Output of a DFT surrogate for possibly hypothetical materials:

formula & symmetry & case & theory & remark & result \\
\hline
Al₃SbTe₆ & P3̄1c & (112̄3) face & ML-r2SCAN+rVV10 & - & ionization potential 5.46 eV \\
Sc5Ta6Fe4Si2Ge3 & Cmcm & - & ML-PBEsol & - & shear modulus 80 GPa \\
amorphous Si₅₄B₄₆ & - & - & ML-r2SCAN & a learned potential made the glass & density 4.14 g/cm³ \\
In₂HfI₆ & P2₁/c & - & ML-r2SCAN+rVV10 & - & predicted band gap 2.05 eV \\
ZrTi₃Sc₄ & Pm3̄m & - & ML-r2SCAN & - & resistivity at 300 K 105 μΩ cm \\
NbRh₃ on AlP (001) & - & - & ML-r2SCAN & - & interface energy 0.47 J/m² \\
CaGe₄Te₅ & I4/mmm & - & ML-r2SCAN+rVV10 & - & mean electron mass 0.172 electron masses \\
CdS₁₋ₓSeₓ (x = 0.1875)–AlP₁₋ₓSbₓ (x = 0.625) heterointerface on InP(110) & - & - & ML-HSE06+SOC & this method failed a lab check & hole barrier from the first layer into the second -1.42 eV \\
amorphous Ta84Cr12Al4 oxide & - & - & ML-r2SCAN & a learned potential made the glass & static dielectric constant 17.8 \\
Sc₃Ti₂In₁₀ & Fddd & (111) face & ML-r2SCAN+rVV10 & - & work function 4.08 eV \\
amorphous GeO₂–HfO₂ (70 mol% GeO₂, 30 mol% HfO₂) & - & - & ML-r2SCAN & a learned potential made the glass & static dielectric constant 9.3 \\
CoAuSb6 & C2/m & - & ML-r2SCAN+rVV10 & - & predicted band gap 0.00 eV \\
Pd (001) coating on Co2Si-type Ni₂Si (100) & - & - & ML-r2SCAN+rVV10 & this method failed a lab check & work of separation 3.82 J/m² \\
InP4 & P212121 & temperature: 300 & ML-r2SCAN & - & mean lattice thermal conductivity with one isotope of each element at 300 K by the Boltzmann equation in r2SCAN 1.72 W/(m K) \\
Rb₃NaPbO₄ & P2₁/c & - & ML-HSE06 & - & predicted band gap 3.11 eV \\
amorphous Fe70Mg18B12 & - & - & ML-r2SCAN & a learned potential made the glass; the modulus is about 15% above a fully relaxed glass's & Young's modulus 115 GPa \\